Rough figures, taken from calculations and perturbed at random.

The approximate HSE result for the transition level below conduction band (+2/0) of V_S in cubic ZnS is about 1.57 eV.
We consider sulfur replacing silicon at site 1 (surrounded by 1 Ge and 3 Si) in atomic layer 4 of sample 4 of an amorphous Ti0.33(Si,Ge)0.67 contact on Si0.5Ge0.5, for which the approximate r2SCAN (VASP, unrelaxed, k points: 4) shift of the electron barrier is -0.40 eV.
Note that the approximate HSE binding energy (positive if they attract) (Cl_O(+1) + N_O(-1) → Cl_O–N_O(0)) for N_O–Cl_O in zinc oxide ZnO is 0.70 eV.
Density functional theory with approximate HSE puts the segregation energy (from the interior of GaN) for antimony substituted for nitrogen at the interface of AlN grown on GaN(0001) (2.85×10¹⁴ atoms/cm²) at -0.03 eV.
In this work, the segregation energy (from the interior of Ge) for the Cu interstitial at the interface between Ge and the Si(001) substrate (0.84×10¹⁴ atoms/cm²) (remark: another sort of site lies lower) at the approximate r²SCAN level is -0.52 eV.
For Cl as an interstitial at the interface of In0.5Al0.5As on InP(001) (1.43×10¹⁴ per cm²) (remark: a nearly equal site gives another shift), we find the approximate r²SCAN shift of the band offsets (In0.5Al0.5As less InP) to be about -0.05 eV.
Density functional theory with approximate r2SCAN+rVV10 with HSE06 band edges puts the conduction offset (film less substrate) for I-42d ZnGeP2 (100)/I4/mmm Ba4Sb2O (001) at 0.5 eV.
Within approximate HSE, the migration barrier (along [0 0 1]) for interstitial B (B_i) diffusion in HfSiO4 (I41/amd, zircon-type, triply positive) comes to 0.91 eV.
